ML-r2SCAN+D3 gives amorphous As22Si16Te47Se15 (remark: a learned potential made the glass) a per-atom formation energy of 0.0 eV/atom.

ML-r²SCAN predicts that Lu2Sc2Ge2O in No. 139 has a shear elastic modulus of 66 GPa.

ML-r2SCAN+rVV10 predicts that SnP2Se6 in No. 146 has an enthalpy of formation of -0.2 eV/atom.

ML-r²SCAN gives Ta2Pd in No. 129 a shear elastic modulus of 68 GPa.

ML-r2SCAN+rVV10 with HSE06 band edges predicts that the Ag(100)/1L ZrSe3 junction (remark: this method failed a lab check) has a Schottky barrier height for electrons of 0.3 eV.

ML-r²SCAN gives Ag2Ta2Se5 in No. 14 a plasma frequency of 1.4 eV.

ML-HSE06+SOC predicts that the AlAs1−xSbx (x = 0.375)/InxAl1−xP (x = 0.75) interface, (110) orientation, at the in-plane lattice constant of InAs0.3125P0.6875 (remark: this method failed a lab check) has a valence band lineup (AlAs0.625Sb0.375 measured from In0.75Al0.25P) of 0.4 eV.

ML-r²SCAN predicts that Mg3InH2 in No. 99 has a bulk elastic modulus of 48 GPa.

ML-r2SCAN+U predicts that Ca5V3O13 in No. 176 has a conduction-band effective mass of 15 m0.

ML-r2SCAN with HSE06 band edges gives the H interstitial (H(i)) in Ca3SiO in No. 74 (in the growth limit that most favours this defect) (remark: further charges may be stable) an E_form (E_F at midgap) of 1.1 eV.

ML-HSE gives CaMg6Hf(BO3)6 in No. 148 a predicted E_gap of 6.9 eV.

ML-r2SCAN on a learned potential's paths gives interstitial O (O(i)) diffusion in C14H10Cl2N2O in No. 2 (ion charge: -2, path: the easiest) a migration energy ΔE_m of 0.7 eV.